Predictions of a model fitted to DFT for possibly hypothetical materials (not calculations):

ML-r2SCAN meta-GGA predicts that a-Sb33Si17Ti50 (remark: a learned potential made the glass) has a dielectric constant κ (static) of 19.8.

ML-r2SCAN meta-GGA predicts that amorphous Si37Se40Te23 (remark: a learned potential made the glass) has a dielectric constant κ (static) of 7.30.

ML-r2SCAN meta-GGA gives amorphous Y64Zr25La11 oxide (remark: a learned potential made the glass) a dielectric constant κ (static) of 20.6.

ML-r2SCAN meta-GGA predicts that a-As38S43Sb19 (remark: a learned potential made the glass) has a dielectric constant κ (static) of 15.0.

ML-r2SCAN meta-GGA gives amorphous Cr76Zr24 oxynitride with 70% N (remark: a learned potential made the glass) a dielectric constant κ (static) of 22.3.

ML-r2SCAN meta-GGA predicts that amorphous In41Sn39Ga20 oxide (remark: a learned potential made the glass) has a dielectric constant κ (static) of 14.9.

ML-r2SCAN meta-GGA predicts that amorphous Ge54Te37Se9 (remark: a learned potential made the glass) has a dielectric constant κ (static) of 29.3.

ML-r2SCAN meta-GGA predicts that amorphous Ta82Ni18 oxide (remark: a learned potential made the glass) has a dielectric constant κ (static) of 18.4.

ML-r2SCAN meta-GGA gives amorphous Si69Y31 oxynitride with 70% N (remark: a learned potential made the glass) a dielectric constant κ (static) of 12.3.

ML-r2SCAN meta-GGA predicts that a-HfSiAlOxNy (Hf:Si:Al = 56:27:17, O:N = 62:38) (remark: a learned potential made the glass) has a dielectric constant κ (static) of 15.7.

ML-r2SCAN meta-GGA gives a-Te0.52Bi0.19La0.16Ta0.13O1.89 (remark: a learned potential made the glass) a dielectric constant κ (static) of 21.1.

ML-r2SCAN meta-GGA gives a-BGaOxNy (B:Ga = 56:44, O:N = 94:6) (remark: a learned potential made the glass) a dielectric constant κ (static) of 6.97.

ML-r2SCAN meta-GGA gives amorphous In71Zn21Sn8 oxide (remark: a learned potential made the glass) a dielectric constant κ (static) of 15.6.

ML-r2SCAN meta-GGA predicts that amorphous Hf70Ta24La6 oxide (remark: a learned potential made the glass) has a dielectric constant κ (static) of 19.6.

ML-r2SCAN meta-GGA predicts that amorphous Si53Ga13Te34 (remark: a learned potential made the glass) has a dielectric constant κ (static) of 15.1.

ML-r2SCAN meta-GGA predicts that a-Ge25S53Te22 (remark: a learned potential made the glass) has a dielectric constant κ (static) of 8.9.

ML-r2SCAN meta-GGA gives a-Al0.52Mg0.21La0.2Nb0.07O1.465 (remark: a learned potential made the glass) a dielectric constant κ (static) of 13.3.

ML-r2SCAN meta-GGA gives a-HfAlScOxNy (Hf:Al:Sc = 59:28:13, O:N = 83:17) (remark: a learned potential made the glass) a dielectric constant κ (static) of 18.1.

ML-r2SCAN meta-GGA gives a-Si0.68Zr0.27P0.05O2.025 (remark: a learned potential made the glass) a dielectric constant κ (static) of 6.38.

ML-r2SCAN meta-GGA predicts that amorphous Fe38Al35Nb27 oxide (remark: a learned potential made the glass) has a dielectric constant κ (static) of 14.9.

ML-r2SCAN meta-GGA gives amorphous Ge53Te33Se14 (remark: a learned potential made the glass) a dielectric constant κ (static) of 28.6.

ML-r2SCAN meta-GGA gives a-Zr0.54K0.41Hf0.05O1.385 (remark: a learned potential made the glass) a dielectric constant κ (static) of 15.6.

ML-r2SCAN meta-GGA gives amorphous Si60Ta21Y13Zr6 oxynitride with 88% N (remark: a learned potential made the glass) a dielectric constant κ (static) of 14.8.

ML-r2SCAN meta-GGA gives a-Ta0.71Hf0.18Nb0.11O2.41 (remark: a learned potential made the glass) a dielectric constant κ (static) of 18.8.

ML-r2SCAN meta-GGA predicts that a-Nb0.77La0.11Bi0.08Si0.04O2.29 (remark: a learned potential made the glass) has a dielectric constant κ (static) of 23.1.

ML-r2SCAN meta-GGA gives a-As10Sb9Te81 (remark: a learned potential made the glass) a dielectric constant κ (static) of 38.9.

ML-r2SCAN meta-GGA gives a-Si–B–N–H (38 at.% Si, 16 at.% B, 8 at.% N and 38 at.% H, density 2.081 g/cm³) (remark: a learned potential made the glass) a dielectric constant κ (static) of 11.4.

ML-r2SCAN meta-GGA predicts that a-Al0.58Ta0.22Sc0.11Zr0.09O1.765 (remark: a learned potential made the glass) has a dielectric constant κ (static) of 13.4.

ML-r2SCAN meta-GGA predicts that a-Ge10P4Sb9Se77 (remark: a learned potential made the glass) has a dielectric constant κ (static) of 11.3.

ML-r2SCAN meta-GGA gives a-Ge47Sb21Se32 (remark: a learned potential made the glass) a dielectric constant κ (static) of 25.6.

ML-r2SCAN meta-GGA predicts that a-Ti0.8Ta0.2O2.1 (remark: a learned potential made the glass) has a dielectric constant κ (static) of 28.7.

ML-r2SCAN meta-GGA gives a-Hf16Se9Te75 (remark: a learned potential made the glass) a dielectric constant κ (static) of 28.2.